Values estimated by a neural network for materials that may not exist (not simulated directly)

At the ML-r²SCAN+rVV10 with HSE06 band edges level, a Rh(100) contact to Sb2Se3(100), fit 2 (remark: this method failed a lab check) shows an n-type Schottky barrier of 0.88 eV. According to ML-r²SCAN+rVV10 with HSE06 band edges, a CuAl2(110) contact to ZnO2H2(001) (remark: this method failed a lab check) has an n-type Schottky barrier of 0.79 eV. At the ML-r²SCAN+rVV10 with HSE06 band edges level, a Ta2AlC(0001) contact to SrCN2(01-12) (remark: this method failed a lab check) shows an n-type Schottky barrier of 1.24 eV. At the ML-r²SCAN+rVV10 with HSE06 band edges level, a Sn(101) contact to Mg2Ge(110) (remark: this method failed a lab check) shows an n-type Schottky barrier of 0.15 eV. At the ML-r²SCAN+rVV10 with HSE06 band edges level, a Sc3InN(110) contact to SiO2(001) [I-42d] (remark: this method failed a lab check) shows an n-type Schottky barrier of 2.32 eV. According to ML-r²SCAN+rVV10 with HSE06 band edges, P63/mmc Nb4AlC3(0001) on Cmc21 Mg2PN3(100) (remark: this method failed a lab check) has an n-type Schottky barrier of 2.65 eV. According to ML-r²SCAN+rVV10 with HSE06 band edges, a RuB2(110) contact to Si3Ge(110) [diamond structure (100)] (remark: this method failed a lab check) has an n-type Schottky barrier of 0.34 eV. According to ML-r²SCAN+rVV10 with HSE06 band edges, a Ta2Si(101) contact to AgScO2(0001) (remark: this method failed a lab check) has an n-type Schottky barrier of 0.98 eV. According to ML-r²SCAN+rVV10 with HSE06 band edges, a Hf(10-10) contact to RuTe2(111) (remark: this method failed a lab check) has an n-type Schottky barrier of -0.42 eV. According to ML-r²SCAN+rVV10 with HSE06 band edges, a FePd(101) contact to CaMg2Sb2(0001) (remark: this method failed a lab check) has an n-type Schottky barrier of 0.48 eV. According to ML-r²SCAN+rVV10 with HSE06 band edges, a Ti2O(01-11) contact to Ba3P2O8(0001) (remark: this method failed a lab check) has an n-type Schottky barrier of 1.76 eV. At the ML-r²SCAN+rVV10 with HSE06 band edges level, a Pd3S(001) contact to Cu3AsS4(010) (remark: this method failed a lab check) shows an n-type Schottky barrier of 0.44 eV. According to ML-r²SCAN+rVV10 with HSE06 band edges, P63/mmc V2AlC(0001) on C2/m MnPS3(001) (remark: this method failed a lab check) has an n-type Schottky barrier of 1.48 eV. According to ML-r²SCAN+rVV10 with HSE06 band edges, Fm-3m Pt(110) on P-43m Cu3VS4(110) (remark: this method failed a lab check) has an n-type Schottky barrier of 0.89 eV. According to ML-r²SCAN+rVV10 with HSE06 band edges, Fm-3m TiN(100) on Pnnm FeSe2(101) (remark: this method failed a lab check) has an n-type Schottky barrier of 0.97 eV. At the ML-r²SCAN+rVV10 with HSE06 band edges level, a ScAl3(100) contact to Rb2P3(011) (remark: this method failed a lab check) shows an n-type Schottky barrier of 0.72 eV. At the ML-r²SCAN+rVV10 with HSE06 band edges level, a TaP(001) contact to LiF(100) (remark: this method failed a lab check) shows an n-type Schottky barrier of 4.38 eV. At the ML-r²SCAN+rVV10 with HSE06 band edges level, Fm-3m ZrB12(100) on Pbcm CaNb2O4(100) (remark: this method failed a lab check) shows an n-type Schottky barrier of 1.71 eV. According to ML-r²SCAN+rVV10 with HSE06 band edges, a NbAu2(10-10) contact to CdO(100) (remark: this method failed a lab check) has an n-type Schottky barrier of -1.07 eV. At the ML-r²SCAN+rVV10 with HSE06 band edges level, a ZrMo2(111) contact to ScAlO3(110) (remark: this method failed a lab check) shows an n-type Schottky barrier of 2.25 eV. At the ML-r²SCAN+rVV10 with HSE06 band edges level, P63/mmc Cd(0001) on Pmn21 AgCu2PS4(010) (remark: this method failed a lab check) shows an n-type Schottky barrier of 0.97 eV. According to ML-r²SCAN+rVV10 with HSE06 band edges, a TiSi(001) contact to CuAlTe2(110) (remark: this method failed a lab check) has an n-type Schottky barrier of 1.31 eV. At the ML-r²SCAN+rVV10 with HSE06 band edges level, P-6m2 WC(11-20) on R-3m Sr2NI(0001) (remark: this method failed a lab check) shows an n-type Schottky barrier of 0.87 eV. According to ML-r²SCAN+rVV10 with HSE06 band edges, a Nb4N5(001) contact to Sr3P2O8(0001) (remark: this method failed a lab check) has an n-type Schottky barrier of 2.82 eV.